Estimated by a model fitted to DFT

With ML-estimated HSE06, we obtain for the Mg_Hf-P_Hf complex in monoclinic HfO2 (remark: shallow levels aren't counted) a ε(+1/-1) above the valence band maximum of 1.33 eV.
Calculations on Zr at an Al site next to a K_i interstitial in wurtzite AlN in P63mc with surrogate HSE06 (remark: shallow levels aren't counted) yield a thermodynamic charge transition level (+1/0) from the valence band of 4.45 eV.
With estimated HSE06, we obtain for C on the Si sublattice next to substitutional Ag on the Si site in zircon (ZrSiO4) (remark: shallow levels aren't counted) a +1/0 thermodynamic level (from VBM) of 0.89 eV.
Calculations on B on Y's site next to C on O's site in bixbyite Y2O3 with ML-HSE06 (remark: shallow levels aren't counted) yield a +4/+2 thermodynamic level (from VBM) of 2.81 eV.
Calculations on a Cr atom at an interstitial site beside a Te_Si substitution in silicon with estimated HSE06 (remark: shallow levels aren't counted) yield a (+1/0) level measured from the valence band maximum of 1.1 eV.
With ML-estimated HSE06 hybrid DFT, we obtain for N on O's site next to interstitial vanadium (V, which isn't a vacancy) in alpha-quartz GeO2 in P3121 (remark: shallow levels aren't counted) a (+2/+1) CTL above the VBM of 1.73 eV.
Calculations on the P_C-Mn_i pair in 4H-SiC in P63mc with surrogate HSE06 (remark: shallow levels aren't counted) yield a transition level for +3/+2 relative to the VBM of 0.51 eV.
With estimated HSE06, we obtain for Zn on the Mo site paired with a Co interstitial in 2H-MoS2 in P63/mmc (remark: shallow levels aren't counted) a transition level above valence band (-1/-2) of 0.76 eV.
With ML-HSE06, we obtain for the nearest-neighbour pair of one Te atom in place of a host O atom and N substituting for O in α-Al2O3 (remark: shallow levels aren't counted) a E(0/-1) − E_VBM of 3.51 eV.
With ML-estimated HSE06, we obtain for a nearest-neighbor pair of substitutional zinc on the zirconium sublattice and rhenium replacing a zirconium atom in monoclinic ZrO2 (remark: shallow levels aren't counted) a -2/-3 charge-state transition energy above the VBM of 5.08 eV.
Calculations on the C_O-Mn_Zr pair in HfZrO4 in Pc (an ordered alloy) with estimated HSE06 (remark: shallow levels aren't counted) yield a (0/-1) level measured from the valence band maximum of 3.64 eV.
Calculations on C on N's site next to Re on Ga's site in wurtzite GaN in P63mc with estimated HSE06 (remark: shallow levels aren't counted) yield a ε(0/-1) above the valence band maximum of 3.19 eV.
With ML-estimated HSE06, we obtain for a nearest-neighbor pair of tin replacing a boron atom and boron in place of one nitrogen atom in bulk hexagonal BN (remark: shallow levels aren't counted) a transition level above valence band (-1/-3) of 5.45 eV.
Calculations on a complex of O in place of one Se atom and a vacant Se site in zinc-blende ZnSe in F-43m with ML-HSE06 (remark: shallow levels aren't counted) yield a transition level above valence band (+2/0) of 1.35 eV.
With ML-estimated HSE06, we obtain for Ge on Be's site next to Ti on Be's site in wurtzite BeO (remark: shallow levels aren't counted) a +1/0 level relative to the VBM of 5.39 eV.
Calculations on a complex of Al at a site normally held by Ga and one K atom in place of a host Ga atom at nearest-neighbour separation in β-Ga2O3 with ML-HSE06 (remark: shallow levels aren't counted) yield a (0/-1) level measured from the valence band maximum of 1.44 eV.
Calculations on Sc occupying one Mg site as a nearest neighbour of the As-on-O substitution in rock-salt MgO with estimated HSE06 (remark: shallow levels aren't counted) yield a transition level above valence band (+4/+3) of 0.5 eV.
Calculations on a S atom occupying an O site next to an Y atom occupying a Si site in α-quartz SiO2 with ML-predicted HSE06 (remark: shallow levels aren't counted) yield a +4/+3 thermodynamic level (from VBM) of 0.33 eV.
With ML-predicted HSE06, we obtain for the nearest-neighbour configuration of an extra N atom between lattice sites and the C-on-As substitution in zinc-blende AlAs in F-43m (remark: shallow levels aren't counted) an energy of the -1/-2 transition above the valence band top of 1.52 eV.
With ML-predicted HSE06, we obtain for one Zr atom in place of a host Hf atom and a single Ag atom replacing Hf side by side in HfSiO4 in I41/amd (remark: shallow levels aren't counted) a transition level above valence band (-3/-4) of 7.05 eV.
With surrogate HSE06, we obtain for a complex of the N-on-O substitution and S substituting for O at nearest-neighbour separation in hexagonal La2O3 (remark: shallow levels aren't counted) a transition level above valence band (+7/+5) of 1.2 eV.
Calculations on the Li_Sn-Nb_Sn complex in rutile SnO2 with ML-HSE06 (remark: shallow levels aren't counted) yield a ε(+1/0) − E_V of 0.49 eV.
With surrogate HSE06, we obtain for C on Al's site next to Na on Al's site in rhombohedral LaAlO3 in R-3c (remark: shallow levels aren't counted) a ε(0/-1) above the valence band maximum of 1.1 eV.
With surrogate HSE06, we obtain for a nearest-neighbor pair of a beryllium interstitial and substitutional phosphorus on the oxygen sublattice in bixbyite In2O3 in Ia-3 (remark: shallow levels aren't counted) a ε(+7/+5) − E_V of 0.87 eV.